According to ML-r2SCAN, quasi-harmonic to first order, tetragonal zinc strontium oxide (ZnSr$_{2}$O$_{3}$) (I$\bar{4}$m2) has a mean linear thermal expansion at 300 K by r2SCAN of 12.1 10⁻⁶/K.

At the ML-r²SCAN level, orthorhombic Mg$_{2}$SiO$_{4}$ (Imm2) shows a mean linear thermal expansion at 300 K of 6.7 ppm/K.

At the ML-r2SCAN, quasi-harmonic to first order level, trigonal ordered Mg$_{0.8}$Cd$_{0.2}$S (P3m1) shows a mean linear thermal expansion at 300 K by r2SCAN of 4.9 10⁻⁶/K.

According to ML-r2SCAN, quasi-harmonic to first order, rhombohedral Zr-Fe-Co compound ZrFeCo$_{6}$ (R3m) has a mean linear thermal expansion at 300 K by r2SCAN of 11.3 10⁻⁶/K.

According to ML-r²SCAN, monoclinic barium calcium copper oxide (BaCaCuO$_{3}$) (C2/m) has a mean linear thermal expansion at 300 K of 12.8 ppm/K.

According to ML-r2SCAN, quasi-harmonic to first order, ZnHfN2 (R3m) has a mean linear thermal expansion at 300 K by r2SCAN of 7.3 10⁻⁶/K.

According to ML-r2SCAN, quasi-harmonic to first order, Sc3As2Te (P63/mmc) has a mean linear thermal expansion at 300 K by r2SCAN of 11.1 10⁻⁶/K.

According to ML-r2SCAN, quasi-harmonic to first order, Ti6ZnAs2 (Pmm2) has a mean linear thermal expansion at 300 K by r2SCAN of 9.1 10⁻⁶/K.

At the ML-r2SCAN, quasi-harmonic to first order level, orthorhombic Mn-Ni compound MnNi$_{4}$ (Immm) shows a mean linear thermal expansion at 300 K by r2SCAN of 11.4 10⁻⁶/K.

According to ML-r2SCAN, quasi-harmonic to first order, hexagonal Pd-Mg compound PdMg (P6$_{3}$/mmc) has a mean linear thermal expansion at 300 K by r2SCAN of 15.3 10⁻⁶/K.

At the ML-r2SCAN, quasi-harmonic to first order level, orthorhombic Pd-Ag-Au compound Pd$_{5}$Ag$_{3}$Au$_{4}$ (Pmm2) shows a mean linear thermal expansion at 300 K by r2SCAN of 14.3 10⁻⁶/K.

According to ML-r2SCAN, quasi-harmonic to first order, rhombohedral MgHfB$_{2}$O$_{6}$ (R$\bar{3}$) has a mean linear thermal expansion at 300 K by r2SCAN of 6.2 10⁻⁶/K.